# Predictions of a model fitted to DFT (not calculations)

Crystal & Space group & System & Functional & Remark & Result \\
\hline
Sn7BiBRu3Se22 & P63/m & (11-20) surface, from the bulk band edges & ML-r2SCAN+rVV10 & - & IP 5.38 eV \\
Y4N2In5 & P2/m & - & ML-r2SCAN & - & enthalpy of formation -0.92 eV atom⁻¹ \\
GeSe (100) [Pnma] covered by Ir (111) [Fm-3m] & - & - & ML-r2SCAN+rVV10 & this method failed a lab check & work of separation W_sep 1.88 J/m^2 \\
amorphous SiO2/HfO2 with an oxide layer of 75% Rb and 25% Ta & - & - & ML-r2SCAN & a learned potential made the glass; this method failed a lab check; the HfO2 is largely crystalline & ΔVt -1.589 V \\
Ra2SrCa2Sn2Se8 & P2 & - & ML-r2SCAN+rVV10 & - & electron band mass 0.70 m0 \\
MoS2 (0001) [R3m] on a GaF3 (01-12) [R-3c] substrate & - & - & ML-r2SCAN+rVV10 with HSE06 band edges & - & band offset VBM(MoS2) − VBM(GaF3) 6.58 eV \\
Zr5Au4In & P4/mmm & - & ML-r2SCAN & - & predicted bandgap 0.00 eV \\
Rb3Sr2Cl2F5 & I4/mmm & - & ML-r2SCAN+U & - & effective mass of holes 7.0 m0 \\
Ga2Te3 & Cc & point defect F(Te) & ML-r2SCAN+rVV10 with HSE06 band edges & further charges may be stable & (0/-) defect level above the top of the valence band 0.65 eV \\
CrPtO4 & C2/m & - & ML-r2SCAN+U and HSE06 & - & static εr 14.2 \\
amorphous Ge37Se44Te19 & - & - & ML-r2SCAN & a learned potential made the glass & ε(0) 14.0 \\
Ba3Ru4P4 & Immm & - & ML-r2SCAN & - & plasma frequency 2.66 eV \\
Pt2Sn3/InAs (110) interface & - & - & ML-r2SCAN & - & specific interface energy γi 0.67 J/m^2 \\
melt-quenched amorphous Ga2O3/Al2O3/B2O3-doped SnO2 (8.9 mol% Ga2O3, 5.4 mol% Al2O3 and 4.8 mol% B2O3) & - & - & ML-r2SCAN & a learned potential made the glass & ε(0) 13.2 \\
amorphous SiO2/HfO2 with an oxide layer of 75% Sm and 25% Lu & - & - & ML-r2SCAN & a learned potential made the glass; this method failed a lab check; the HfO2 is largely crystalline & ΔVt -0.431 V \\
stack with a mixed oxide of niobium (75%) and vanadium (25%) between amorphous SiO2 and amorphous HfO2 & - & - & ML-r2SCAN & a learned potential made the glass; this method failed a lab check; the HfO2 is largely crystalline & ΔVt -0.276 V \\
AgGe2F5 & Pc & - & ML-r2SCAN and HSE06 & - & ε∞ 2.79 \\
amorphous aluminum boron calcium oxynitride (B/(Al+B+Ca) = 0.2, Ca/(Al+B+Ca) = 0.18, N/(N+O) = 0.61) & - & - & ML-r2SCAN+rVV10 & a learned potential made the glass & Young's modulus of elasticity 147 GPa \\
a-Si0.54Al0.39Mg0.07O1.74 & - & - & ML-r2SCAN+rVV10 & a learned potential made the glass & ΔE_form -3.03 eV atom⁻¹ \\
ZrPb2Br & C2/m & - & ML-r2SCAN+D4 & - & predicted bandgap 0.00 eV \\
GdNiSi2 & Cmcm & - & ML-r2SCAN & - & plasma frequency 4.18 eV \\
As & I4_1/amd & dilute-limit Pd incorporation & ML-r2SCAN & - & solution energy referenced to the solute's elemental chemical potential -0.40 eV \\
ScFe & Pm-3m & - & ML-r2SCAN & - & intrinsic resistivity at 300 K 25.9 micro-ohm cm \\
TaSn2/InAlAs2 (110) interface & - & - & ML-r2SCAN with HSE06 band edges & this method failed a lab check & Schottky barrier height for electrons 0.66 eV \\
Ag4S3Br & Pmn21 & - & ML-HSE06 & - & predicted bandgap 0.00 eV \\
RuMo2Se4 & P-1 & - & ML-r2SCAN & - & shear modulus G 29.3 GPa \\
AgBe15As16P32 & P-4 & - & ML-r2SCAN & - & compression modulus 85 GPa \\
CaPtSn & Pnma & (101) surface & ML-r2SCAN & - & work function Φ 3.07 eV \\
KRbAg6F12 & P1 & - & ML-HSE06 & - & predicted bandgap 1.09 eV \\
NbNi3/GaSb (001) interface & - & - & ML-r2SCAN & - & specific interface energy γi 0.79 J/m^2 \\
Cu2MgSiSeS3 & Cm & point defect Al(Mg) & ML-DD-RSH-CAM & further charges may be stable & (+/0) defect level above the top of the valence band 2.76 eV \\
ZrMnCuSi2 & Cm & - & ML-r2SCAN & - & compression modulus 135 GPa \\